Approximate values from a learned model for possibly hypothetical materials

compound	space group	case	method	remark	result
In3YO6	R-3	Mg on Y's site	ML-r²SCAN with HSE06 band edges	further charges may be stable	(0/1-) level relative to the valence band maximum 1.05 eV
Li4MoBr6F	F-43m	-	ML-r²SCAN+U	-	hole effective mass 3.7 m_0
platinum (001)/dimolybdenum nitride (100) interface	-	-	ML-r²SCAN+rVV10	this method failed a lab check	separation work 4.22 J/m2
tetragonal AgGaSiS4	I-4	Y(Ga)	ML-DFT-HSE06	further charges may be stable	(0/1-) level relative to the valence band maximum 3.17 eV
Tl3Ir/a-ZrO2 interface	-	-	ML-DFT-r2SCAN	a learned potential made the glass	work per unit area to separate the interface without relaxation 0.33 J/m2
non-crystalline Si0.73La0.22Ta0.05O1.101N0.542	-	-	ML-DFT-r2SCAN	a learned potential made the glass	form. energy -2.42 eV/atom
β-Al1.25In0.25Ga0.5O3/β-AlIn0.25Ga0.75O3 on β-Al1.25In0.25Ga0.5O3(010)	-	-	an ML model of a dielectric-dependent hybrid with spin–orbit coupling	this method failed a lab check	conduction band offset ΔEc (positive if lower in β-Al1.25In0.25Ga0.5O3) -0.13 eV
amorphous Sc92H8 at 2.243 g/cm³	-	-	ML-r²SCAN+rVV10	a learned potential made the glass	energy of formation from the elements 0.08 eV/atom
monoclinic Cu3In2(AsO4)4	P21/c	-	ML-DFT-r2SCAN	-	conduction-band effective mass 13.3 m_0
BaSi7P10	P63/mmc	-	ML-DFT-r2SCAN	-	formation enthalpy -0.32 eV/atom
tetragonal RbBa2Au2F11	I4/mmm	-	ML-r²SCAN+U	-	hole effective mass 7.5 m_0
tetragonal Nd2YCo4Ni2Ag	P-42m	-	ML-DFT-r2SCAN	-	formation enthalpy -0.08 eV/atom
amorphous Ge4Te73Se23	-	-	ML-r²SCAN+rVV10	a learned potential made the glass	ρ 5.42 g/cm^3
tetragonal BaAl2ZrO6	I4/mmm	-	ML-DFT-r2SCAN	-	conduction-band effective mass 0.82 m_0
monoclinic Sr2IrP	P21/m	-	ML-DFT-r2SCAN	without LO-TO splitting	highest-frequency Γ mode without LO–TO splitting 333 1/cm
HfCo/aluminum nitride (10-10) interface	-	-	ML-r²SCAN with HSE06 band edges	this method failed a lab check	n-SBH 2.59 eV
tantalum trialuminide/InAlAs2 (110) interface	-	-	ML-DFT-r2SCAN	-	γ_int 1.27 J/m2
monoclinic La6Ru2Ag(110) surface	C2/m	-	ML-DFT-r2SCAN	-	electron work function 2.66 eV
Y2Al3	Cmce	-	ML-DFT-r2SCAN	-	shear modulus G 47.0 GPa
Cd0.0625Mg0.9375Se0.6875Te0.3125/InAs on InP(001)	-	-	ML-HSE06 with spin–orbit coupling	this method failed a lab check	conduction band offset ΔEc (positive if lower in Cd0.0625Mg0.9375Se0.6875Te0.3125) -1.24 eV
monoclinic K2Ni3F8	C2/m	-	ML-DFT-HSE06	-	predicted band gap 6.00 eV
monoclinic La10Zn6O21	P21	-	ML-r²SCAN+U	without LO-TO splitting	highest-frequency Γ mode without LO–TO splitting 639 1/cm
rhombohedral Ca2MgC6O6N6	R-3	-	ML-DFT-r2SCAN	-	electronic contribution to the dielectric constant 3.19
CaAg2Pt2	Pnma	(013) surface	ML-DFT-r2SCAN	-	surface energy γ 1.08 J/m2
triclinic Ag2AlAsO4	P1	neutral V(O), O-rich	ML-DFT-r2SCAN	-	formation enthalpy 3.26 eV
tetragonal Mn3BeZn4	P4/mmm	-	ML-DFT-r2SCAN	-	bulk resistivity at room temperature 17.6 μΩ cm
orthorhombic As4Au2S9(010) surface	Cmcm	-	ML-r²SCAN+rVV10	-	ionization potential 5.57 eV
rhombohedral Ir4SiTe7(01-12) surface	R3	-	ML-DFT-r2SCAN	-	surface energy γ 0.70 J/m2
TaAlCuRe2Ni2	Pnma	(101) surface	ML-DFT-r2SCAN	-	electron work function 4.66 eV
LiMoO2	P-1	(10-1) surface	ML-r²SCAN+rVV10	-	ionization potential 2.72 eV
triclinic Sr2CaTi5PbO15	P-1	-	ML-r²SCAN+rVV10	-	conduction-band effective mass 1.10 m_0
trigonal CuNbAsO6	P-31c	-	ML-DFT-r2SCAN	-	conduction-band effective mass 3.3 m_0